Machine-learning estimates, not calculations

| compound | symmetry | case | method | result |
|---|---|---|---|---|
| wurtzite GaN | P63mc | first-neighbour pair formed by substitutional Si on the Ga site and an empty Ga lattice site | ML-estimated HSE06 | Fermi-level-dependent binding energy at the valence band's top -0.3 eV |
| HfZrO4 | Pc | Ge occupying one Zr site with Ge occupying one Hf site as its nearest neighbour, an ordered alloy | ML-HSE06 | binding energy with pair and constituents neutral 0.34 eV |
| quartz (SiO2) | P3221 | interstitial O next to a single F interstitial | ML-HSE06 | binding energy (positive if they attract) (F_i(0) + O_i(+1) → F_i–O_i(+1)) 1.4 eV |
| diamond | - | V_C-Na_i complex | ML-predicted HSE06 | binding energy associated with v_C(-2) + Na_i(+1) + e⁻ → v_C–Na_i(-2) 6.68 eV |
| bulk hexagonal BN | - | C_N-Nb_B pair | ML-HSE06 | defect-pair binding energy for C_N(-1) + Nb_B(0) → C_N–Nb_B(-1) 0.69 eV |
| monoclinic HfO2 | - | Be atom at an interstitial site beside a Nb atom occupying a Hf site | estimated HSE06 | binding energy (positive if they attract) (Fermi level at mid-gap) -0.3 eV |
| Si-I | - | interstitial N atom as a nearest neighbour of interstitial Cu | estimated HSE06 | binding energy of the 0 complex 1.48 eV |
| α-quartz GeO2 | P3121 | nearest-neighbor pair of Ti replacing a Ge atom and a F atom occupying an O site | estimated HSE06 | E_B (neutral) 0.34 eV |
| zircon-type ZrSiO4 | - | Cl on O's site next to Li on Si's site | ML-HSE06 | binding energy at E_F = mid-gap 2.41 eV |
| bulk 2H-MoS2 | - | first-neighbour pair formed by the Li interstitial and an interstitial H atom | ML-predicted HSE06 | neutral complex dissociation energy 1.17 eV |
| wurtzite AlN | - | Mo on Al's site next to interstitial H | estimated HSE06 | association energy for Mo_Al(-1) + H_i(-1) → Mo_Al–H_i(-2) 0.23 eV |
| 4H-SiC | - | Mg_Si-S_C complex | ML-estimated HSE06 | fixed-charge binding energy (q = 0) 2.67 eV |
| litharge-type SnO | - | Ga on Sn's site next to Sr on Sn's site | ML-predicted HSE06 | complex binding energy for total charge +1 0.13 eV |
| zinc-blende InP | F-43m | one Al atom in place of a host In atom directly beside Al occupying one In site | ML-predicted HSE06 | E_B (neutral) -0.1 eV |
| bulk 2H-WS2 | - | first-neighbour pair formed by one Cd atom in place of a host W atom and the Be interstitial | ML-estimated HSE06 | binding energy (positive if they attract) (Fermi level at mid-gap) 2.36 eV |
| bixbyite In2O3 | - | complex of substitutional Ag on the In sublattice and Mg on the In site | ML-HSE06 | binding energy for all-neutral constituents 0.95 eV |
| corundum (Al2O3) | - | Ag on Al's site next to Ti on Al's site | ML-HSE06 | energy lowering upon pairing, Ag_Al(0) + Ti_Al(+1) → Ag_Al–Ti_Al(+1) 0.4 eV |
| zinc-blende GaP | F-43m | Be_Ga-Zr_Ga pair | estimated HSE06 | binding energy, neutral complex from neutral partners 2.27 eV |
| monoclinic ZrO2 | - | complex formed by a vanadium interstitial and yttrium substituting for zirconium | ML-HSE06 hybrid DFT | binding energy (positive if they attract) (Y_Zr(-1) + vanadium_i(+3) → Y_Zr–vanadium_i(+2)) 0.82 eV |
| rutile TiO2 | P42/mnm | niobium replacing a titanium atom paired with silicon on the titanium site | ML-HSE06 | binding energy of the complex formed via Nb_Ti(0) + Si_Ti(0) → Nb_Ti–Si_Ti(0) 0.01 eV |
| ceria (CeO2) | Fm-3m, No. 225 | pair made of interstitial vanadium and a cerium vacancy | estimated HSE06 | pair binding energy for V_Ce^0 + vanadium_i^3+ -> (V_Ce-vanadium_i)^3+ (energy released on pairing) 2.67 eV |
| hexagonal La2O3 | - | Al_La-B_La complex | ML-predicted HSE06 | pair binding energy at total charge -4 0.28 eV |
| β-Ga2O3 | - | Si_Ga-Cu_i complex | ML-HSE06 | pair binding energy (Si_Ga(+1) + Cu_i(+1) → Si_Ga–Cu_i(+2)) -0.27 eV |
| Si2N2O | Cmc21 | As_N-Ni_i pair | estimated HSE06 | binding energy (positive if they attract) (Fermi level at mid-gap) 0.66 eV |